{"compound": "CsLiSi₆Ge₂As₈", "space_group": "P1, #1", "method": "ML-r2SCAN + spin-orbit coupling", "conduction-band spin splitting [meV]": 1.0}
{"compound": "YZr₃O₃N₃", "space_group": "I2₁3, #199", "system": "(312) surface plane", "method": "ML-r2SCAN", "filled surface-state level above Ev [eV]": 0.463}